Approximate values from a learned model for possibly hypothetical materials (not first-principles results).

amorphous zirconium titanium oxide (Zr<sub>0.53</sub>Ti<sub>0.47</sub>O<sub>2</sub>) by ML-r2SCAN with HSE06's shift (remark: a learned potential made the glass; this method failed a lab check) → estimated Tauc optical gap 4.24 eV
LaAl<sub>x</sub>Lu<sub>1−x</sub>O<sub>3</sub> (x = 0.25)/Sr<sub>x</sub>Pb<sub>1−x</sub>ZrO<sub>3</sub> (x = 0.5), pseudomorphic on Ba<sub>0.5</sub>Pb<sub>0.5</sub>Hf<sub>0.5</sub>Ge<sub>0.5</sub>O<sub>3</sub>(001) by an ML model of a dielectric-dependent hybrid+SOC (remark: this method failed a lab check) → conduction-band edge of Sr<sub>0.5</sub>Pb<sub>0.5</sub>ZrO<sub>3</sub> above that of LaAl<sub>0.25</sub>Lu<sub>0.75</sub>O<sub>3</sub> -1.85 eV
W(110)/Sc<sub>2</sub>O<sub>3</sub>(110) (bixbyite type) stack by ML-r2SCAN+rVV10 with HSE06 band edges → n-type barrier height 1.75 eV
Cu3Au(111) on Si-ended Mo5Si3(110) (W5Si3 structure) by ML-r2SCAN+rVV10 (remark: this method failed a lab check) → ideal work of separation (W<sub>sep</sub>) 2.79 J m-2
barium strontium titanium oxide BaSrTiO<sub>4</sub> (P-42<sub>1</sub>c) by ML-DFT-r2SCAN → ΔE<sub>f</sub> -3.30 eV atom⁻¹
Cd2ZrN2 (P-3m1) by ML-DFT-r2SCAN → resistivity ρ at 300 K 16.2 micro-ohm cm
amorphous Se-Te-Ga-Si (27 at.% Te, 16 at.% Ga and 16 at.% Si, balance Se) by ML-r2SCAN+D3 (remark: a learned potential made the glass) → formation energy E<sub>f</sub> -0.29 eV atom⁻¹
monolayer PdSe2 on Sb(0001) by ML-r2SCAN+rVV10 with HSE06 band edges (remark: this method failed a lab check) → n-type barrier height 0.77 eV
Rh-Pd-Pt compound Rh<sub>6</sub>PdPt (P4/mmm) by ML-DFT-r2SCAN → ω<sub>p</sub> 7.32 eV
Ag<sub>2</sub>Cs<sub>4</sub>TeSe<sub>6</sub> (C2/c) by ML-DFT-r2SCAN → estimated band-gap energy 1.05 eV
Pt<sub>2</sub>Te<sub>3</sub>(0001) [R-3m]/ThSiO<sub>4</sub>(110) [I4<sub>1</sub>/amd] by ML-r2SCAN+rVV10 with HSE06 band edges (remark: this method failed a lab check) → n-type barrier height 3.03 eV
(01-15) Sc<sub>4</sub>C<sub>3</sub>O surface (R-3m) by ML-DFT-r2SCAN → electron work function 3.07 eV
monolayer ZrNCl on a Re(0001) electrode by ML-r2SCAN+rVV10 → unrelaxed work of separation W<sub>sep</sub> 0.45 J m-2
3C-SiC(110)/HfPd<sub>3</sub> interface by ML-DFT-r2SCAN → interface energy 2.28 J m-2
norsethite BaMgC<sub>2</sub>O<sub>6</sub> (R-3c), Mo incorporated on the Mg sublattice by ML-DFT-HSE06 (remark: further charges may be stable) → (-/0) thermodynamic transition level above the valence band edge 5.57 eV
Sr-Lu-Zn compound Sr<sub>2</sub>Lu<sub>2</sub>Zn<sub>15</sub> (R-3m) by ML-DFT-r2SCAN → shear modulus of elasticity 44.1 GPa
InAs/In<sub>x</sub>Al<sub>1−x</sub>As (x = 0.1875), pseudomorphic on GaAs(001) by ML-HSE06+SOC (remark: this method failed a lab check) → conduction-band edge of In<sub>0.1875</sub>Al<sub>0.8125</sub>As above that of InAs 0.82 eV
beryllium nickel antimonide BeNiSb (F-43m), beryllium–antimony anti-site defect pair, charge: 0 by ML-DFT-r2SCAN → formation energy of a pair of neighbouring anti-site defects 2.27 eV
Mn-Zn-Pd compound Mn<sub>4</sub>ZnPd<sub>3</sub> (P4mm), (001) facet by ML-DFT-r2SCAN → surface energy per unit area 1.50 J m-2
Nb3Mo(VO4)6 (Ibam) by ML-DFT-HSE06 → estimated band-gap energy 1.04 eV
Ca5MnSe6 (C2/m) by ML-DFT-HSE06 → clamped-ion dielectric permittivity ε(∞) 5.39
ScPd on GaN(0001) by ML-r2SCAN with HSE06 band edges (remark: this method failed a lab check) → n-type barrier height 0.91 eV
cobalt silicide Co<sub>5</sub>Si<sub>3</sub> (Cmmm), neutral Si vacancy, Si-rich by ML-DFT-r2SCAN → E<sub>form</sub> 1.26 eV
CdGeAs<sub>2</sub> (I-42d), cadmium–germanium anti-site defect pair, charge: 0 by ML-r2SCAN+rVV10 → formation energy of a pair of neighbouring anti-site defects 1.30 eV